Estimates from a network trained on simulations for known or invented materials (not first-principles results)

We ran ML-r2SCAN+rVV10 on CoI8LaY (I-4m2) and found that its me* is 11 mₑ.
We ran ML-DFT (r2SCAN) on N4UZr3 (P2/c) and found that its bulk resistivity at room temperature is 41 micro-ohm cm.
We ran ML-r2SCAN+rVV10 with HSE06 band edges on a film of NaScO2(10-14) (R-3m) on AlP(110) (F-43m), fit 2 and found that its band offset VBM(NaScO2) − VBM(AlP) is -2.1 eV.
We ran ML-DFT (PBEsol) on Au13Sn2Sr3Tl (P6_3/mmc) and found that its bulk resistivity at room temperature is 40 micro-ohm cm.
We ran ML-r2SCAN+U+rVV10 on a (010)-oriented surface of Ag2CsCu2Np2O11 (P-1) and found that its VBM depth below vacuum is 5.5 eV.
We ran ML-DFT (r2SCAN) on a (101)-oriented surface of Hg2Pt5Ti (I4/mmm) and found that its work function φ is 4.8 eV.
When ScAs deposited on AlN(10-10) is calculated with ML-r2SCAN with HSE06 band edges (remark: this method failed a lab check), the n-type barrier height is 2.5 eV.
When a (100)-oriented surface of Ag5BiSe4 (C2/m) is calculated with ML-r2SCAN+rVV10, the specific surface energy is 0.4 J m⁻².
We ran ML-DFT (r2SCAN) on amorphous W75B14Si11 (remark: a learned potential made the glass; the modulus is about 15% above a fully relaxed glass's) and found that its E is 247 GPa.
We ran ML-DFT (r2SCAN) on Ca3Mg14P2O22 (I4/mmm) (at 300 K) and found that its phonon thermal conductivity of the isotopically pure crystal is 7 W m-1 K-1.
When NbP(001) (I4_1md) on AcCl3(10-10) (P6_3/m) is calculated with ML-r2SCAN+rVV10 with HSE06 band edges (remark: this method failed a lab check), the n-type barrier height is 1.7 eV.
When C6H11Cl3O2 (P2_1) is calculated with ML-r2SCAN+rVV10, the me* is 7 mₑ.
We ran ML-DFT (r2SCAN) on Al8Br10H8NP (P-4) and found that its clamped-ion permittivity ε∞ computed with the r2SCAN functional is 3.4.
We ran ML-r2SCAN+U on the (10-2) surface of Sr2MoWO6 (P21/c) and found that its specific surface energy is 1.3 J m⁻².
We ran ML-DFT (r2SCAN) on O3TlV (Pnma) and found that its estimated bandgap energy is 2.8 eV.
When Cu3Fe2MoNiSn (I-4m2) is calculated with ML-DFT (r2SCAN), the rigidity modulus is 58 GPa.
We ran ML-r2SCAN with HSE06 band edges on ReSi on AlN(10-10) (remark: this method failed a lab check) and found that its n-type barrier height is 2.3 eV.
When amorphous Al75Si18H7 oxynitride with 6% N is calculated with ML-r2SCAN+rVV10 (remark: a learned potential made the glass), the E is 141 GPa.
We ran ML-DFT (r2SCAN) on Mg4Co7Sb6 (Im-3m) and found that its ΔEf is -0.1 eV per atom.
When RbLuSe2(10-11) (R-3m) grown on In2Ge2O7(110) (C2/m), fit 2 is calculated with ML-r2SCAN+rVV10 (remark: this method failed a lab check), the work of separation per unit area is 0.7 J m⁻².
We ran ML-r2SCAN+rVV10 on Cl4OPaRb (C2/m) and found that its mh is 3.1 mₑ.
We ran ML-DFT (r2SCAN) on AuBeNSr2 (P2_1/m) and found that its intraband plasma frequency is 3.1 eV.
When Cu3Se2 deposited on O-terminated diamond(111) is calculated with ML-r2SCAN with HSE06 band edges (remark: this method failed a lab check), the n-type barrier height is 3.6 eV.
We ran ML-DFT (r2SCAN) on CdCuS2 (R3m) and found that its bulk modulus K is 72 GPa.
We ran ML-DFT (r2SCAN) on Ca2Nb2O7 (Cc) (remark: without LO-TO splitting) and found that its highest Γ-point phonon frequency is 887 cm^-1.
When a neutral Mn-site vacancy in MnSnGeH20C4N4 (P-1) (at the Mn-rich extreme) is calculated with ML-r2SCAN+rVV10, the E_form is 2.6 eV.
We ran ML-r2SCAN+rVV10 on As4CaHg3InSe4Y3 (C2/m) and found that its me* is 0.19 mₑ.
When Cd migration by the interstitial mechanism in CdTe (F-43m) (charge: 2, path: the easiest) is calculated with ML-r2SCAN on a learned potential's paths, the migration energy barrier is 0.5 eV.
When Sc2CoC3 (Pnma) is calculated with ML-DFT (r2SCAN), the intraband plasma frequency is 2.1 eV.
When Tb2Mg9Se2S10 (Cmmm) is calculated with ML-G0W0 with spin-orbit coupling (remark: 4f levels left out), the estimated bandgap energy is 3.8 eV.
We ran ML-DFT (r2SCAN) on a (100)-oriented surface of Al3CuTaW (Ama2) and found that its specific surface energy is 2.2 J m⁻².
We ran ML-hybrid DFT (HSE06) on Ba2LaRhS6 (C2/m) and found that its estimated bandgap energy is 0.7 eV.